Formula  Functional  Remark  Barrier height ΦBn [eV]
NiSb2/H-terminated diamond (110) contact  ML-r2SCAN with HSE06 band edges  this method failed a lab check  4.9